Please note that all values here are machine-learned estimates of the indicated method's results, not actual calculations or measurements. Some random noise has been added.

The predicted interfacial work of separation (both surfaces relaxed, impurity retained by the one that binds it more strongly) for rutile-type RuO2(110) covered first with 5.1e14 boron atoms per square centimetre and then with Pt(001) (remark: not checked against measurements), using ML-predicted r2SCAN, is about 1.56 J/m².
ML-predicted r2SCAN+rVV10 relaxed interfacial work of separation for the Fe(110)/α-MoB-type MoB(112) boundary decorated with manganese impurities at 6.9e14 cm⁻² (remark: this method has passed no lab check, and failed one on pairs that react): about 5.1 J/m².
The separation energy per unit area (after relaxation, impurity kept on the side that minimizes the energy) for Mo(110) on rock salt-type TiN(110) with 0.45 ML of aluminum trapped beneath the film (remark: not checked against measurements), according to ML-predicted r2SCAN, is 2.9 J/m².
When Ag on Hf's site next to Co on Hf's site in HfZrO4 (Pc, an ordered alloy) is treated with ML-predicted HSE06, the pair binding energy for neutral defects (positive if bound) is 0.4 eV.
For the work of adhesion (energy per area to part the interface into relaxed surfaces, leaving the impurity where the energy is lower) of Rh(001) on delafossite-type PtCoO2(01-12) with 9.3e14 nitrogen atoms per square centimetre between them (remark: this method has passed no lab check, and failed one on pairs that react), ML-predicted r2SCAN+rVV10 yields 2.4 J/m².
With exchange and correlation described by ML-predicted HSE06, the binding energy of the complex (energy cost of separating the pair) for neutral pair from neutral constituents for the Au–Se complex (AuGe–SeGe) in zinc-blende SiGe (an ordered alloy) is 1.69 eV.
ML-predicted HSE06 | the complex formed by hydrogen at the oxygen position and interstitial titanium in C-type scandia | binding energy for neutral defects (> 0 is attractive) | 1.4 eV
Going by ML-predicted r2SCAN+rVV10, the relaxed work of separation for the Na(110)/B-terminated aluminium diboride-type ZrB2(0001) interface with sulfur at a dose of 7.7e14 cm^-2 (remark: this method has passed no lab check, and failed one on pairs that react) should be 0.6 J/m².
When a layer of RuAl(110) on a substrate of α-MoB-type WB(112) with chlorine at 11.7 atoms per nm² sandwiched between them (remark: not checked against measurements) is treated with ML-predicted r2SCAN, the impurity-modified work of separation is 0.9 J/m².
